These notes report only estimates from a machine-learned model of what the named methods would give, not calculations or measurements. Some random noise has been added.

Evaluating the pair dissociation energy (energy needed to split the neutral pair into isolated neutral defects) for the 1NN complex of an adsorbed Na atom with In substituting for Mo in monolayer MoS2 with surrogate HSE06 gives about 1.8 eV.
The value we adopt for the surrogate HSE06 binding energy (separated minus paired, all defects neutral) of the Sr-on-Zr substitution and one N atom in place of a host O atom side by side in Hf0.5Zr0.5O2 in hafnia's polar orthorhombic form, with Hf and Zr in alternate (001) planes is 0.2 eV.
Result for a pair of adjacent defects in rutile TiO2 comprising the Sc_Ti substitutional defect and an interstitial O atom, surrogate HSE06 level, defect-pair binding energy (all species neutral, positive for attraction): 0.2 eV.
When a pair of adjacent defects in 3C-SiC comprising a single Al interstitial and one Cu atom in an interstitial position (remark: all defects neutral) is treated with surrogate HSE06, the defect-pair binding energy is about 1.01 eV.
Checked the surrogate HSE06 defect-defect binding energy for a pair of adjacent defects in MoS2 (P63/mmc) comprising the W_Mo substitutional defect and substitutional As on the Mo site (remark: all defects neutral) and got 0.2 eV.
If surrogate HSE06 is used for the Na_Be substitutional defect paired with interstitial Nb at nearest-neighbour distance in wurtzite BeO, the resulting binding energy (drop in energy from two distant neutral defects to one neutral pair) is 8.7 eV.
In this work, the pair binding strength (energy by which the neutral pair lies below its separate neutral constituents) for the Ga_Sn substitutional defect with interstitial N as its nearest neighbour in rutile SnO2 at the surrogate HSE06 level is about 1.7 eV.
Next is substitutional As on the S site and one Cl atom adsorbed on the sheet side by side in monolayer MoS2 (remark: all defects neutral), where surrogate HSE06 puts the binding energy at 1.8 eV.
Method: surrogate HSE06; property: binding energy (cost of moving the two defects far apart, all species neutral); structure: interstitial Ta as a nearest neighbour of the C_Te substitutional defect in zinc-blende CdTe; value: 4.1 eV.
According to surrogate HSE06, the defect binding energy (pair and separate parts all uncharged, positive means bound) for interstitial S next to N substituting for Sb in zinc-blende GaSb equals 1.61 eV.
In surrogate HSE06, the binding energy associated with the Se_N substitutional defect directly beside an extra S atom between lattice sites in BN (P63/mmc) (remark: all defects neutral) is 2.95 eV.
The binding energy (drop in energy from two distant neutral defects to one neutral pair) that surrogate HSE06 assigns to a single Cd atom replacing Ca next to Pt at an interstitial site in fluorite CaF2 is about 1.7 eV.
With the surrogate HSE06 functional, the defect binding energy (pair and separate parts all uncharged, positive means bound) for the Y_La substitutional defect and one Cl atom in place of a host O atom side by side in La2O3 works out to about 1.15 eV.
For the Si_Se substitutional defect with B at a site normally held by Mo as its nearest neighbour in monolayer MoSe2, we find the surrogate HSE06 pair binding strength (energy by which the neutral pair lies below its separate neutral constituents) to be about 1.9 eV.
The surrogate HSE06 value of the pair binding energy for the first-neighbour pair formed by one H atom in place of a host O atom and substitutional F on the O site in α-Al2O3 (remark: all defects neutral) is 3.03 eV.
When BN (P63/mmc) with Re occupying one B site sitting right next to a single F interstitial is treated with surrogate HSE06, the neutral complex binding energy is about 1.81 eV.
Question: For Au on the Zr sublattice and an extra Co atom between lattice sites in adjacent positions in the ZrO2 lattice, what is the binding energy (cost of moving the two defects far apart, all species neutral) in surrogate HSE06? Answer: about 4.1 eV.
